Task: estimate the ML-r²SCAN result for MnAl2Zn4Ga24 in I4mm.
Answer: shear modulus 21 GPa